Estimated by a model fitted to DFT

4H-SiC (space group No. 186), H(i)–Na(i) by ML-HSE → pair binding energy (H(i)[+] + Na(i)[+] → (H(i)–Na(i))[2+], positive = bound) -0.08 eV
Si, Ba(Si)–Te(Si) by surrogate HSE → pair binding energy (Ba(Si)[0] + Te(Si)[2+] → (Ba(Si)–Te(Si))[2+], positive = bound) 1.3 eV
monoclinic HfO2 (space group P21/c), F on O's site next to K on Hf's site by surrogate HSE → pair binding energy (neutral pair from neutral constituents, positive = bound) 5.5 eV
ZnO, Al(Zn)–Nb(Zn) by ML-estimated HSE → pair binding energy (Al(Zn)[+] + Nb(Zn)[2+] → (Al(Zn)–Nb(Zn))[3+], positive = bound) -0.88 eV